Task: estimate the ML-r2SCAN with HSE06's shift result for amorphous Si51B37La12 oxynitride with 14% N (remark: a learned potential made the glass; this method failed a lab check).
Answer: estimated Tauc gap 5.8 eV

Q: What does ML-r2SCAN with HSE06's shift give for amorphous Ba0.42Si0.27S0.19Zn0.12 (remark: a learned potential made the glass; this method failed a lab check)?
A: The estimated Tauc gap is 2.0 eV.

Task: estimate the ML-r2SCAN with HSE06's shift result for amorphous Si0.37Se0.37Te0.26 (remark: a learned potential made the glass; this method failed a lab check).
Answer: estimated Tauc gap 1.8 eV

Task: estimate the ML-r2SCAN with HSE06's shift result for amorphous Al48Sr33B19 oxynitride with 5% N (remark: a learned potential made the glass; this method failed a lab check).
Answer: estimated Tauc gap 5.2 eV

Q: What does ML-r2SCAN with HSE06's shift give for amorphous As27Ge27Te46 (remark: a learned potential made the glass; this method failed a lab check)?
A: The estimated Tauc gap is 0.6 eV.

Q: What does ML-r2SCAN with HSE06's shift give for amorphous Ga0.68Ge0.24Si0.08 (remark: a learned potential made the glass; this method failed a lab check)?
A: The estimated Tauc gap is 0.8 eV.

Q: What does ML-r2SCAN with HSE06's shift give for amorphous Al0.57La0.34Zr0.09O1.55 (remark: a learned potential made the glass; this method failed a lab check)?
A: The estimated Tauc gap is 5.7 eV.

Task: estimate the ML-r2SCAN with HSE06's shift result for amorphous aluminum hafnium oxynitride (Al0.68Hf0.32O1.187N0.315) (remark: a learned potential made the glass; this method failed a lab check).
Answer: estimated Tauc gap 4.5 eV

Task: estimate the ML-r2SCAN with HSE06's shift result for amorphous Se-P (20 at.% P, balance Se) (remark: a learned potential made the glass; this method failed a lab check).
Answer: estimated Tauc gap 1.5 eV

Q: What does ML-r2SCAN with HSE06's shift give for amorphous Al0.42Bi0.31Nb0.27O1.77 (remark: a learned potential made the glass; this method failed a lab check)?
A: The estimated Tauc gap is 4.0 eV.

Q: What does ML-r2SCAN with HSE06's shift give for amorphous zirconium hafnium yttrium oxynitride (Zr0.35Hf0.34Y0.31O1.556N0.192) (remark: a learned potential made the glass; this method failed a lab check)?
A: The estimated Tauc gap is 4.1 eV.

Task: estimate the ML-r2SCAN with HSE06's shift result for amorphous Se0.62Te0.21Ge0.17 (remark: a learned potential made the glass; this method failed a lab check).
Answer: estimated Tauc gap 1.2 eV

Task: estimate the ML-r2SCAN with HSE06's shift result for amorphous Sr0.67Hf0.33O1.33 (remark: a learned potential made the glass; this method failed a lab check).
Answer: estimated Tauc gap 4.8 eV

Q: What does ML-r2SCAN with HSE06's shift give for amorphous Ta0.65Y0.35O2.15 (remark: a learned potential made the glass; this method failed a lab check)?
A: The estimated Tauc gap is 4.9 eV.

Q: What does ML-r2SCAN with HSE06's shift give for amorphous Si0.76Te0.22B0.02O1.99 (remark: a learned potential made the glass; this method failed a lab check)?
A: The estimated Tauc gap is 4.3 eV.

Q: What does ML-r2SCAN with HSE06's shift give for amorphous In65Bi17Zr12Hf6 oxide (remark: a learned potential made the glass; this method failed a lab check)?
A: The estimated Tauc gap is 3.0 eV.

Task: estimate the ML-r2SCAN with HSE06's shift result for amorphous hafnium zirconium oxynitride (Hf0.55Zr0.45O1.581N0.279) (remark: a learned potential made the glass; this method failed a lab check).
Answer: estimated Tauc gap 3.9 eV

Task: estimate the ML-r2SCAN with HSE06's shift result for amorphous S0.7Se0.19Sb0.07As0.04 (remark: a learned potential made the glass; this method failed a lab check).
Answer: estimated Tauc gap 1.9 eV

Task: estimate the ML-r2SCAN with HSE06's shift result for amorphous silicon tantalum oxynitride (Ta/(Si+Ta) = 0.36, N/(N+O) = 0.34) (remark: a learned potential made the glass; this method failed a lab check).
Answer: estimated Tauc gap 3.7 eV

Task: estimate the ML-r2SCAN with HSE06's shift result for amorphous Hf0.45Y0.38Nb0.14Si0.03O1.88 (remark: a learned potential made the glass; this method failed a lab check).
Answer: estimated Tauc gap 4.6 eV

Q: What does ML-r2SCAN with HSE06's shift give for amorphous Se0.47Ta0.37Sb0.11Te0.05 (remark: a learned potential made the glass; this method failed a lab check)?
A: The estimated Tauc gap is 1.8 eV.

Q: What does ML-r2SCAN with HSE06's shift give for amorphous Te66Si20Ti10Ba4 oxide (remark: a learned potential made the glass; this method failed a lab check)?
A: The estimated Tauc gap is 3.7 eV.

Task: estimate the ML-r2SCAN with HSE06's shift result for amorphous silicon magnesium oxynitride (Si0.85Mg0.15O1.023N0.551) (remark: a learned potential made the glass; this method failed a lab check).
Answer: estimated Tauc gap 5.4 eV

Task: estimate the ML-r2SCAN with HSE06's shift result for amorphous Sb-S-Si (30 at.% S and 10 at.% Si, balance Sb) (remark: a learned potential made the glass; this method failed a lab check).
Answer: estimated Tauc gap 0.4 eV